These calculated values have been blurred a little, so none is exact

Within approximate HSE06, Zr-site Ca paired with Zr-site Mg in baddeleyite (O₂Zr) (remark: the host may rearrange around Ca_Zr–Mg_Zr(0); the host may rearrange around Ca_Zr(0); the host may rearrange around Mg_Zr(+2)) is found to have a binding energy Eb (positive = bound) for Fermi level at the host's own trapped hole's level of 0.33 eV.
A substitutional Al dopant paired with a substitutional Sn dopant in diamond cubic Si was studied in approximate HSE06, where its binding energy Eb (positive = bound) for Fermi level in the middle of the gap equals -0.18 eV.
Zn-site Al paired with O-site N in wurtzite OZn was studied in approximate HSE06, where its binding energy Eb (positive = bound) for Fermi level at the conduction band minimum equals 0.63 eV.
Within approximate HSE06, Ga on Si's site next to interstitial F in 4H-SiC [P63mc] is found to have a binding energy Eb (positive = bound) for (Ga_Si-Fᵢ) (q = -2) from Ga_Si (q = -1) + Fᵢ (q = -1) of -0.11 eV.
Hf-site Sc paired with Hf-site Ta in monoclinic HfO₂ [No. 14] was studied in approximate HSE06, where its binding energy Eb (positive = bound) for Fermi level in the middle of the gap equals 0.82 eV.
Ga on Hf's site next to Sc on Hf's site in HfZrO4 [Pc] (an ordered alloy) was studied in approximate HSE06 (remark: the host may rearrange around Ga_Hf–Sc_Hf(0)), where its binding energy Eb (positive = bound) for neutral defects equals 0.84 eV.
Within approximate HSE06, C on O's site next to a vacancy of O in bixbyite In2O3 [Ia-3] is found to have a binding energy Eb (positive = bound) for Fermi level at the conduction band minimum of 1.3 eV.
Within approximate HSE06, Zn-site Al paired with Zn-site Al in GaInO₄Zn [No. 10] (ordered arrangement of the alloy atoms) is found to have a binding energy Eb (positive = bound) for Fermi level at the valence band maximum of -0.65 eV.
Ta on Sn's site next to Zn on Sn's site in rutile SnO2 [P42/mnm] was studied in approximate HSE06, where its binding energy Eb (positive = bound) for (Ta_Sn-Zn_Sn) (q = 0) from Ta_Sn (q = +1) + Zn_Sn (q = -1) equals 1.03 eV.
Within approximate HSE06, Si-site Zr paired with a native O interstitial in low quartz (O₂Si) is found to have a binding energy Eb (positive = bound) for (Zr_Si-Oᵢ) (q = -2) from Zr_Si (q = 0) + Oᵢ (q = -2) of 1.51 eV.
Within approximate HSE06, In-site Sn paired with a vacant In site in CuAu-I ordered In₀.₅Ga₀.₅As [No. 115] (ordered arrangement of the alloy atoms) (remark: Sn_In–v_In can rearrange into a lower defect; v_In can rearrange into a lower defect) is found to have a binding energy Eb (positive = bound) for (Sn_In-Vac_In) (q = -2) from Sn_In (q = +1) + Vac_In (q = -2) + e⁻ of 0.98 eV.
Within approximate HSE06, a vacant N site paired with an interstitial H atom in β-N₄Si₃ is found to have a binding energy Eb (positive = bound) for (Vac_N-Hᵢ) (q = +2) from Vac_N (q = +1) + Hᵢ (q = +1) of 0.33 eV.
P-site S paired with P-site S in zinc blende InP [No. 216] was studied in approximate HSE06, where its binding energy Eb (positive = bound) for Fermi level at the valence band maximum equals -0.3 eV.
As-site C paired with an interstitial H atom in cubic AlAs was studied in approximate HSE06, where its binding energy Eb (positive = bound) for Fermi level at the conduction band minimum equals -0.05 eV.
Within approximate HSE06, B on Mg's site next to F on O's site in MgO [Fm-3m] (remark: B_Mg–F_O can rearrange into a lower defect) is found to have a binding energy Eb (positive = bound) for (B_Mg-F_O) (q = +1) from B_Mg (q = 0) + F_O (q = +1) of 1.12 eV.
Within approximate HSE06, Al-site La paired with Al-site Mg in sapphire (Al₂O₃) (remark: the host may rearrange around La_Al–Mg_Al(+1)) is found to have a binding energy Eb (positive = bound) for (La_Al-Mg_Al) (q = +1) from La_Al (q = +1) + Mg_Al (q = 0) of 0.9 eV.
A vacant Ga site paired with a vacant P site in zinc blende GaP [No. 216] was studied in approximate HSE06 (remark: v_Ga can rearrange into a lower defect; v_P can rearrange into a lower defect), where its binding energy Eb (positive = bound) for Fermi level at the valence band maximum equals 2.18 eV.
Within approximate HSE06, B-site C paired with a vacant B site in hexagonal BN (remark: v_B can rearrange into a lower defect) is found to have a binding energy Eb (positive = bound) for (C_B-Vac_B) (q = 0) from C_B (q = +1) + Vac_B (q = -1) of 2.18 eV.
La-site Si paired with La-site Sr in hexagonal La₂O₃ [No. 164] was studied in approximate HSE06, where its binding energy Eb (positive = bound) for (Si_La-Sr_La) (q = 0) from Si_La (q = +1) + Sr_La (q = -1) equals 0.21 eV.
Within approximate HSE06, Sc-site Zr paired with Sc-site Zr in cubic O₃Sc₂ [No. 206] is found to have a binding energy Eb (positive = bound) for Fermi level at the host's own trapped hole's level of -0.25 eV.
Al-site Ga paired with a vacant Al site in wurtzite AlN was studied in approximate HSE06 (remark: Ga_Al–v_Al can rearrange into a lower defect; v_Al can rearrange into a lower defect), where its binding energy Eb (positive = bound) for (Ga_Al-Vac_Al) (q = -2) from Ga_Al (q = 0) + Vac_Al (q = -2) equals 0.05 eV.
Within approximate HSE06, Fe on Ga's site next to Zn on Ga's site in β-Ga2O3 [C2/m] is found to have a binding energy Eb (positive = bound) for (Fe_Ga-Zn_Ga) (q = 0) from Fe_Ga (q = 0) + Zn_Ga (q = 0) of 0.24 eV.
Within approximate HSE06, O-site F paired with Hf-site Y in zircon-type HfO₄Si is found to have a binding energy Eb (positive = bound) for (F_O-Y_Hf) (q = +1) from F_O (q = +1) + Y_Hf (q = 0) of -0.2 eV.
Within approximate HSE06, Ga-site B paired with a vacant Ga site in wurtzite GaN [No. 186] (remark: B_Ga–v_Ga can rearrange into a lower defect) is found to have a binding energy Eb (positive = bound) for (B_Ga-Vac_Ga) (q = -1) from B_Ga (q = 0) + Vac_Ga (q = -1) of 0.8 eV.
Within approximate HSE06, Hf on Y's site next to Si on Y's site in cubic Y2O3 [Ia-3] is found to have a binding energy Eb (positive = bound) for neutral defects of 1.79 eV.
Within approximate HSE06, a vacancy of F next to a vacancy of F in CaF2 [Fm-3m] is found to have a binding energy Eb (positive = bound) for (Vac_F-Vac_F) (q = +1) from Vac_F (q = 0) + Vac_F (q = +1) of 0.68 eV.
A vacancy of La next to a vacancy of O in rhombohedral LaAlO3 [R-3c] was studied in approximate HSE06, where its binding energy Eb (positive = bound) for (Vac_La-Vac_O) (q = -3) from Vac_La (q = -3) + Vac_O (q = 0) equals -0.13 eV.
Within approximate HSE06, O on As's site next to Te on As's site in zinc-blende GaAs [F-43m] (remark: the host may rearrange around O_As–Te_As(0)) is found to have a binding energy Eb (positive = bound) for neutral defects of 1.71 eV.
A substitutional Si dopant paired with an interstitial F atom in α-Ge was studied in approximate HSE06, where its binding energy Eb (positive = bound) for Fermi level at the conduction band minimum equals 0.25 eV.
Within approximate HSE06, an interstitial H atom paired with an interstitial H atom in quartz-type GeO₂ is found to have a binding energy Eb (positive = bound) for Fermi level in the middle of the gap of -0.91 eV.